Compound  Symmetry  Functional  Maximum plasma frequency [eV]
WRu₅  P4/mmm, #123  ML-r2SCAN  8.10
La3HfNi4Pt2  Pmma  ML-r2SCAN  3.25
Pt₄Ni₁₂Cu₃Zn₉Hf₈  R3m, #160  ML-r2SCAN  3.60
GePdTlIn  Pmmm, #47  ML-r2SCAN  6.52
Ga₂Pt₂ScTi  P3̄m1, #164  ML-r2SCAN  4.64
Ba2Au3Al5  Cmc21  ML-r2SCAN  4.03
Ba2La4ZnGa3  P-4m2  ML-r2SCAN  2.17
RhZr₃Si₃  C2/m, #12  ML-r2SCAN  2.76
Al₂Ga₂Mg₅  Cmce, #64  ML-r2SCAN  5.64
Co₄LaCaSi₂  P6̄m2, #187  ML-r2SCAN  4.72
Pd2ZrTe2  R-3m  ML-r2SCAN  2.99
InMn₇N₂  P3̄m1, #164  ML-r2SCAN  2.68
Ru₆CuBa  P4/mmm, #123  ML-r2SCAN  5.00
ordered Sr₄.₅Ca₁.₅Ag₃Au₄  Cmmm, #65  ML-r2SCAN  3.59
La2PdSn7  P-4m2  ML-r2SCAN  3.89
Ca2Hf4NbGa2N3  Pmm2  ML-r2SCAN  3.75
Sc₄P₂S  R3̄m, #166  ML-r2SCAN+rVV10  3.10
PdCa₃Na₅  P6̄2m, #189  ML-r2SCAN  4.09
Zr₂₀Si₁₃  P2/m, #10  ML-r2SCAN  2.84
Ga₂Mg₂SrSi₂  Immm, #71  ML-r2SCAN  4.41
InNi₄  Immm, #71  ML-r2SCAN  4.99
PdMg₆Si  I4/mmm, #139  ML-r2SCAN  6.13
In₂AuPt  P3̄m1, #164  ML-r2SCAN  7.98
CaCu2GeSi  P3m1  ML-r2SCAN  6.07
ZnRh₂Ti₂  C2/m, #12  ML-r2SCAN  3.52
PtYGe  P6̄2m, #189  ML-r2SCAN  4.32
Rh₆Mo₁₀SnGaMn₆  Pc, #7  ML-r2SCAN  2.86
Pd₈Mn₂Nb  C2/m, #12  ML-r2SCAN  2.72
Sn₅Ca  P6/mmm, #191  ML-r2SCAN  7.65
AlTaZrGe  P6̄m2, #187  ML-r2SCAN  2.97
ZnRh₃W₂  P3̄m1, #164  ML-r2SCAN  5.38
AgGeAs₂  Cmmm, #65  ML-r2SCAN  6.13